At the ML-r²SCAN+rVV10 level, Rb4NaLiSn2Pd2Br14 (R3, no. 146) shows a hole mass of 2.00 m_e.

According to ML-DFT-r2SCAN, K3Ce2NpN6 (C2/m, no. 12) has a hole mass of 1.98 m_e.